Machine-learning estimates, not calculations

[estimated r²SCAN+rVV10] Ta(110) bonded to RuB2(110) (remark: this method has passed no lab check, and failed one on pairs that react): interfacial cleavage energy = 5.4 J/m^2
[estimated r²SCAN+rVV10] Cmcm V2B3(111) on Cmcm ScSi(001): work of separation (WoS) = 2.6 J/m^2
[estimated r²SCAN+rVV10] film of Pbam Ru5Si3(010) on P6_3/mmc Tm(0001): work of separation (WoS) = 4.2 J/m^2
[estimated r²SCAN+rVV10] film of Fd-3m Co3O4(110) on Fd-3m Si(110): work of separation (WoS) = 3.3 J/m^2
[estimated r²SCAN+rVV10] Pb(001) bonded to LiAlO2(100) (remark: this method failed a lab check: a work of adhesion's change between two substrates): interfacial cleavage energy = 0.3 J/m^2
[estimated r²SCAN+rVV10] Fd-3m ZrW2(100) on P4/nmm BiOF(001) (remark: this method failed a lab check: work of separation): work of separation (WoS) = 1.4 J/m^2
[estimated r²SCAN+rVV10] film of P6_3/mmc Mg(0001) on I4/mcm Zr2Ni(110): work of separation (WoS) = 2.3 J/m^2
[estimated r²SCAN+rVV10] film of Pm-3m ScAl3(111) on Pmmn Ag3Sn(001): work of separation (WoS) = 1.9 J/m^2
[estimated r²SCAN+rVV10] film of I4/mmm TiGa3(001) on Cmce BaSiN2(010) (remark: this method failed a lab check: work of separation): work of separation (WoS) = 0.5 J/m^2
[estimated r²SCAN+rVV10] film of Fd-3m LiGa(111) on I4/mcm Cr5B3(112): work of separation (WoS) = 2.7 J/m^2
[estimated r²SCAN+rVV10] film of I4/mmm La2O2Te(101) on R-3m RbHoSe2(11-20): work of separation (WoS) = 0.8 J/m^2
[estimated r²SCAN+rVV10] film of Fm-3m Li2Te(110) on P-4m2 AlInP2(112) [zincblende (110)]: work of separation (WoS) = 0.4 J/m^2